formula & symmetry & case & functional & remark & ionization potential [eV] \\
\hline
GdV7O19 & P-6c2 & (0001) surface, from the bulk band edges & ML-r²SCAN & - & 8.94 \\
MgGa2GeN4 & I-42m & (101) surface, from the bulk band edges & ML-r²SCAN & - & 5.65 \\
cubic Tm3Au3Bi4 (110) & I-43d & from the bulk band edges & ML-HSE & 4f levels left out & 4.84 \\
C13H9ClO4 & P21 & (112) surface, from the bulk band edges & ML-HSE & - & 6.37 \\
Zn2TeO & P-1 & (001) surface, from the bulk band edges & ML-HSE & - & 5.41 \\
tetragonal La12TeWO24 (102) & P42/mcm & from the bulk band edges & ML-r²SCAN & - & 5.35 \\
Y3AlTe6 & I41/amd & (100) surface, from the bulk band edges & ML-HSE & - & 5.41 \\
orthorhombic Er2O2Te (010) & Pnnm & from the bulk band edges & ML-r²SCAN & 4f levels left out & 5.66 \\
rhombohedral YLaN2 (11-20) & R-3m & from the bulk band edges & ML-HSE & - & 3.08 \\
monoclinic Sn4MoO10 (010) & P21/c & from the bulk band edges & ML-HSE & - & 7.26 \\
monoclinic V2Sn2O9 (010) & Cc & from the bulk band edges & ML-HSE & - & 9.66 \\
Zn3Ni13O16 & Pm-3n & (210) surface, from the bulk band edges & ML-r²SCAN & - & 5.16 \\